Within ML-DFT-r2SCAN, the Ga_Zr + Zr_Ga antisite pair in Ga2ZrO5 (space group #14) (charge: 0) is found to have a formation energy of a pair of neighbouring anti-site defects of 1.38 eV.
The Ca_Zr + Zr_Ca antisite pair in Ca6ZrSe8 (space group #225) (charge: 0) was studied in ML-r2SCAN+rVV10, where its formation energy of a pair of neighbouring anti-site defects equals 1.16 eV.
Within ML-DFT-r2SCAN, the Sn_Eu + Eu_Sn antisite pair in Eu2Sn2O7 pyrochlore (charge: 0) is found to have a formation energy of a pair of neighbouring anti-site defects of 2.90 eV.
The Ag_Cu + Cu_Ag antisite pair in AgCuAl2S4 (space group #82) (charge: 0) was studied in ML-DFT-r2SCAN, where its formation energy of a pair of neighbouring anti-site defects equals 0.14 eV.
Within ML-DFT-r2SCAN, the Cu_Au + Au_Cu antisite pair in Au2Cu (space group #139) (charge: 0) is found to have a formation energy of a pair of neighbouring anti-site defects of 0.30 eV.
Within ML-r2SCAN+rVV10, Mn and Ba on each other's sites in Ba15Th5Mn3Fe2S30 (space group R-3c) (charge: 0) is found to have a formation energy of a pair of neighbouring anti-site defects of 2.18 eV.
Y and V on each other's sites in YVGe (space group P4/nmm) (charge: 0) was studied in ML-DFT-r2SCAN, where its formation energy of a pair of neighbouring anti-site defects equals 2.75 eV.
Within ML-r2SCAN+U, the W_Cr + Cr_W antisite pair in CrWF7 (space group #2) (charge: 0) is found to have a formation energy of a pair of neighbouring anti-site defects of 0.72 eV.
Within ML-DFT-r2SCAN, the Cd_Cs + Cs_Cd antisite pair in Cs2SrCd2O4 (space group #12) (charge: 0) is found to have a formation energy of a pair of neighbouring anti-site defects of 1.98 eV.
The Cr_Nb + Nb_Cr antisite pair in NbCr6Si6 (space group #191) (charge: 0) was studied in ML-DFT-r2SCAN, where its formation energy of a pair of neighbouring anti-site defects equals 1.44 eV.
P and B on each other's sites in Si3BP5 (space group P-3m1) (charge: 0) was studied in ML-r2SCAN+rVV10, where its formation energy of a pair of neighbouring anti-site defects equals 1.73 eV.
Au and Y on each other's sites in Y2Zn7Cu5Au4 (space group P21212) (charge: 0) was studied in ML-DFT-r2SCAN, where its formation energy of a pair of neighbouring anti-site defects equals 1.71 eV.
Bi/Ir site exchange in Bi2Ir2O7 pyrochlore (charge: 0) was studied in ML-DFT-r2SCAN, where its formation energy of a pair of neighbouring anti-site defects equals 2.62 eV.
The Ge_Ni + Ni_Ge antisite pair in Ni2GeO4 (space group #227) (charge: 0) was studied in ML-r2SCAN+U, where its formation energy of a pair of neighbouring anti-site defects equals 2.65 eV.
Cu and Rh on each other's sites in Rb2Rh2Cu4P5 (space group I4/mmm) (charge: 0) was studied in ML-DFT-r2SCAN, where its formation energy of a pair of neighbouring anti-site defects equals 0.90 eV.
Within ML-DFT-r2SCAN, Mn and Mg on each other's sites in MgMn2S4 (space group Fd-3m) (charge: 0) is found to have a formation energy of a pair of neighbouring anti-site defects of 0.27 eV.
N and Nb on each other's sites in NbN (space group Fm-3m) (charge: 0) was studied in ML-DFT-r2SCAN, where its formation energy of a pair of neighbouring anti-site defects equals 10.56 eV.
The Nb_O + O_Nb antisite pair in Zr8ONb2 (space group #12) (charge: 0) was studied in ML-DFT-r2SCAN, where its formation energy of a pair of neighbouring anti-site defects equals 2.11 eV.
Within ML-DFT-r2SCAN, the Sr_Te + Te_Sr antisite pair in SrTeO3 (space group #14) (charge: 0) is found to have a formation energy of a pair of neighbouring anti-site defects of 3.21 eV.
Within ML-DFT-r2SCAN, the Ca_Be + Be_Ca antisite pair in Ca2BeO3 (space group #164) (charge: 0) is found to have a formation energy of a pair of neighbouring anti-site defects of 2.40 eV.
Within ML-r2SCAN+U, the Co_W + W_Co antisite pair in Ca2CoWO6 (space group #2) (charge: 0) is found to have a formation energy of a pair of neighbouring anti-site defects of 2.78 eV.
Within ML-DFT-r2SCAN, O and Mo on each other's sites in BiOMo (space group I4/mmm) (charge: 0) is found to have a formation energy of a pair of neighbouring anti-site defects of 5.52 eV.
Pd and Mg on each other's sites in Pd3Mg (space group Pmmn) (charge: 0) was studied in ML-DFT-r2SCAN, where its formation energy of a pair of neighbouring anti-site defects equals 0.99 eV.
The Zr_C + C_Zr antisite pair in HfZr2In2GeC (space group #189) (charge: 0) was studied in ML-DFT-r2SCAN, where its formation energy of a pair of neighbouring anti-site defects equals 5.78 eV.
The In_Y + Y_In antisite pair in antiperovskite Y3InC (charge: 0) was studied in ML-DFT-r2SCAN, where its formation energy of a pair of neighbouring anti-site defects equals 5.83 eV.
The P_Pt + Pt_P antisite pair in PtP (space group #198) (charge: 0) was studied in ML-DFT-r2SCAN, where its formation energy of a pair of neighbouring anti-site defects equals 2.68 eV.
Within ML-DFT-r2SCAN, the Cu_Mn + Mn_Cu antisite pair in La4MnCu3 (space group #123) (charge: 0) is found to have a formation energy of a pair of neighbouring anti-site defects of -0.10 eV.
The Pd_Y + Y_Pd antisite pair in YPd15Bi4 (space group #123) (charge: 0) was studied in ML-DFT-r2SCAN, where its formation energy of a pair of neighbouring anti-site defects equals 1.06 eV.
Within ML-DFT-r2SCAN, the Ga_Zn + Zn_Ga antisite pair in Ba2AgZn4Ga3 (space group #115) (charge: 0) is found to have a formation energy of a pair of neighbouring anti-site defects of -0.13 eV.
The Ac_Ta + Ta_Ac antisite pair in AcTa7O19 (space group #188) (charge: 0) was studied in ML-DFT-r2SCAN, where its formation energy of a pair of neighbouring anti-site defects equals 3.73 eV.
Within ML-DFT-r2SCAN, the Sb_Zr + Zr_Sb antisite pair in ZrSb2 (space group #139) (charge: 0) is found to have a formation energy of a pair of neighbouring anti-site defects of 3.11 eV.
Within ML-DFT-r2SCAN, the Ag_Rh + Rh_Ag antisite pair in Ca6AgRh2 (space group #71) (charge: 0) is found to have a formation energy of a pair of neighbouring anti-site defects of 0.21 eV.